Machine-learning estimates, not calculations

L12 ScRh3(111) on kagome CoSn(0001) | ML-estimated r2SCAN+rVV10 | work of separation 4.4 J/m²
P63/mmc Cr2AlC(0001) on I-42d SiO2(001) | ML-estimated r2SCAN+rVV10 (remark: this method failed a lab check: work of separation) | work of separation 2.6 J/m²
tetragonal tetrapalladium sulfide (100) on hexagonal rhenium(10-11) | ML-estimated r2SCAN+rVV10 | work of separation 5.1 J/m²
tetragonal platinum(II) sulfide (100) on orthorhombic K2PtS2(011) | ML-estimated r2SCAN+rVV10 | work of separation 1.3 J/m²
bcc potassium(110) on hexagonal indium nitride (10-10) | ML-estimated r2SCAN+rVV10 (remark: this method failed a lab check: work of separation) | work of separation 1.1 J/m²
P6/mmm NbB2(11-20) on Pnma BaH2(001) | ML-estimated r2SCAN+rVV10 (remark: this method failed a lab check: work of separation) | work of separation 1.3 J/m²
P63/mmc Re(0001) on P6/mmm SrPd5(0001) | ML-estimated r2SCAN+rVV10 | work of separation 4.5 J/m²
B2 VTc(110) on FeB-type zirconium monogermanide (010) | ML-estimated r2SCAN+rVV10 | work of separation 4 J/m²
orthorhombic YGe(111) on tetragonal Pt3Ge(101) | ML-estimated r2SCAN+rVV10 | work of separation 2.9 J/m²
orthorhombic Y4C5(110) on hexagonal copper(II) sulfide (0001) | ML-estimated r2SCAN+rVV10 | work of separation 2.6 J/m²
R-3m RbLaO2(10-14) on Pnma Ba3GeO(010) | ML-estimated r2SCAN+rVV10 | work of separation 0.7 J/m²
R-3m TlBiTe2(10-14) on R-3c TeO3(10-11) | ML-estimated r2SCAN+rVV10 | work of separation 1.4 J/m²
R-3m PtCoO2(0001) on Fm-3m Ni(110) | ML-estimated r2SCAN+rVV10 | work of separation 5.6 J/m²
tetragonal yttrium disilicide (103) on rhombohedral bismuth triiodide (0001) | ML-estimated r2SCAN+rVV10 (remark: this method failed a lab check: work of separation) | work of separation 0.3 J/m²
iridium(111)/iridium monosilicide (011) | ML-estimated r2SCAN+rVV10 (remark: this method has passed no lab check, and failed one on pairs that react) | work of separation 3.8 J/m²
hexagonal aluminum diboride (0001) on cubic dititanium carbide (111) | ML-estimated r2SCAN+rVV10 | work of separation 7.1 J/m²
hexagonal carbon(0001) on tetragonal Nb5Se4(110) | ML-estimated r2SCAN+rVV10 | work of separation 0.3 J/m²
R-3m Ca2PI(0001) on P-3m1 ZrS2(0001) | ML-estimated r2SCAN+rVV10 | work of separation 0.1 J/m²
hexagonal YCu5(10-10) on tetragonal NiSi3P4(101) | ML-estimated r2SCAN+rVV10 (remark: this method failed a lab check: work of separation) | work of separation 2.9 J/m²
bcc vanadium(111) on fcc platinum(111) | ML-estimated r2SCAN+rVV10 | work of separation 5.7 J/m²
hexagonal LaGa2(0001) on hexagonal yttrium diboride (11-20) | ML-estimated r2SCAN+rVV10 | work of separation 2.6 J/m²
hafnium oxide (001) (Pbca) on tetragonal AgYTe2(001) | ML-estimated r2SCAN+rVV10 | work of separation 0.8 J/m²
cubic barium fluoride (110) on rhombohedral neodymium aluminate (10-14) | ML-estimated r2SCAN+rVV10 | work of separation 0.9 J/m²
cubic calcium sulfide (100) on tetragonal copper indium sulfide (110) | ML-estimated r2SCAN+rVV10 | work of separation 0.4 J/m²
beryllium(0001)/niobium carbide (110) | ML-estimated r2SCAN+rVV10 (remark: this method has passed no lab check, and failed one on pairs that react) | work of separation 3.8 J/m²
cubic ruthenium aluminide (100) on hexagonal holmium(10-10) | ML-estimated r2SCAN+rVV10 | work of separation 4.8 J/m²
rhodium(001)/Sn-terminated calcium stannate (010) | ML-estimated r2SCAN+rVV10 (remark: this method failed a lab check: a work of adhesion's change between two substrates) | work of separation 2.4 J/m²
cubic PdCu3(110) on MAX-phase V2GaC(0001) | ML-estimated r2SCAN+rVV10 | work of separation 4.3 J/m²
tetragonal niobium tetratelluride (111) on bcc tantalum(100) | ML-estimated r2SCAN+rVV10 | work of separation 3.1 J/m²
L12 CuAu3(110) on rhombohedral NaInSe2(10-14) | ML-estimated r2SCAN+rVV10 (remark: this method failed a lab check: work of separation) | work of separation 1 J/m²
cubic yttrium dodecaboride (110) on bcc tantalum(110) | ML-estimated r2SCAN+rVV10 | work of separation 5.5 J/m²
rhombohedral calcium cyanamide (01-12) on rhombohedral cesium oxide (10-14) | ML-estimated r2SCAN+rVV10 | work of separation 0.6 J/m²